Estimates, from a fitted model

Columns: ML-estimated α_L [ppm/K]; ML-estimated Young's modulus [GPa]; ML-estimated enthalpy of formation from the elements [eV per atom]; ML-estimated incompressibility [GPa]; ML-estimated atomic volume [Å³ per atom]
Cr5 Rb1 Se8 | 13.7, 75, -0.82, 56, 21.3
Pt3 Si4 (C2/m, monoclinic) | 9.7, 175, -0.53, 184, 15.59
Al1 P2 S8 Tm1 | 12.4, 33.1, -0.94, 25.4, 23.8
As<sub>0.99</sub>N<sub>0.01</sub> | 21.1, 72, 0.01, 38.9, 21.9
NaSr<sub>0.2</sub>Ca<sub>0.8</sub>Zn<sub>2</sub>F<sub>7</sub> (Fd-3m, cubic) | 16.0, 69, -3.13, 70, 12.61
C3 Ca2 Ni5 | 11.6, 137, -0.17, 123, 12.71
CaMgZr<sub>1.6</sub>Hf<sub>0.4</sub>O<sub>6</sub> (C2/c, monoclinic) | 9.0, 225, -3.60, 157, 11.92
CuSi<sub>0.04</sub>Sb<sub>0.96</sub>S<sub>2</sub> | 11.8, 66, -0.33, 48.6, 20.6